Surrogate-model predictions

Calculations on a delafossite PtCoO2(01-12)/rhombohedral Ni3Se2(11-20) junction with estimated r2SCAN+rVV10 yield a work of separation of 2.46 J/m². Calculations on a tetragonal WB(001)/B2 TiRe(111) junction with estimated r2SCAN+rVV10 yield a work of separation of 5.01 J/m². Calculations on a CaFe2O4-type SrIn2O4(001)/cubic CaO(100) junction with estimated r2SCAN+rVV10 yield a work of separation of 1.35 J/m². With estimated r2SCAN+rVV10, we obtain for an antifluorite Na2O(110)/orthorhombic LaGaO3(001) junction a work of separation of 1.68 J/m². With estimated r2SCAN+rVV10, we obtain for Im-3m Li(110) on I4/mmm NbPd3(101) a work of separation of 2.72 J/m². Calculations on a cubic AlAs(110)/tetragonal LaCuOS(001) junction with estimated r2SCAN+rVV10 yield a work of separation of 1.3 J/m². Calculations on an orthorhombic Cu2SnTe3(010)/tetragonal MgH2(110) junction with estimated r2SCAN+rVV10 (remark: this method failed a lab check: work of separation) yield a work of separation of 0.37 J/m². With estimated r2SCAN+rVV10, we obtain for a cubic Li2Te(110)/cubic BaO(100) junction a work of separation of 0.48 J/m². Calculations on a bcc W(100)/body-centered tetragonal In(110) junction with estimated r2SCAN+rVV10 yield a work of separation of 3.53 J/m². Calculations on Fm-3m RbCl(110) on Fm-3m NaCl(110) with estimated r2SCAN+rVV10 yield a work of separation of 0.29 J/m². With estimated r2SCAN+rVV10, we obtain for a hexagonal Zr(0001)/cubic CoSi(111) junction a work of separation of 4.66 J/m². With estimated r2SCAN+rVV10, we obtain for I4/mcm CuAl2(110) on Fm-3m Th(111) a work of separation of 2.71 J/m². With estimated r2SCAN+rVV10, we obtain for Au(001) on PdSi(111) (remark: this method has passed no lab check, and failed one on pairs that react) a work of separation of 2.41 J/m². Calculations on an orthorhombic PbBr2(001)/tetragonal Ga2Te5(100) junction with estimated r2SCAN+rVV10 yield a work of separation of 0.24 J/m². Calculations on a hexagonal Zr3Al3C5(0001)/rhombohedral RbLuO2(10-14) junction with estimated r2SCAN+rVV10 (remark: this method failed a lab check: work of separation) yield a work of separation of 0.87 J/m². Calculations on a hexagonal AlN(11-20)/orthorhombic Ag2BaSnSe4(001) junction with estimated r2SCAN+rVV10 yield a work of separation of 0.86 J/m². With estimated r2SCAN+rVV10, we obtain for a tetragonal Ti2N(110)/hexagonal PdTe(0001) junction a work of separation of 4.17 J/m². With estimated r2SCAN+rVV10, we obtain for Hf(0001) on NbB(010) (remark: this method has passed no lab check, and failed one on pairs that react) a work of separation of 4.27 J/m². Calculations on a cubic NaF(100)/antifluorite Li2O(111) junction with estimated r2SCAN+rVV10 yield a work of separation of 0.34 J/m². With estimated r2SCAN+rVV10, we obtain for a cubic ZrC(100)/cubic Ir(100) junction a work of separation of 3.99 J/m². With estimated r2SCAN+rVV10, we obtain for R-3m KYS2(10-14) on P63/mmc BaAgP(0001) a work of separation of 0.58 J/m². Calculations on Cr(110) on NaTaO3(010) (orthorhombic perovskite structure) with estimated r2SCAN+rVV10 (remark: this method failed a lab check: a work of adhesion's change between two substrates) yield a work of separation of 0.79 J/m². With estimated r2SCAN+rVV10, we obtain for a tetragonal NbP(101)/cubic YbHg(111) junction a work of separation of 2.23 J/m². Calculations on an orthorhombic Ru5Si3(110)/cubic AgCl(110) junction with estimated r2SCAN+rVV10 (remark: this method failed a lab check: work of separation) yield a work of separation of 1.88 J/m².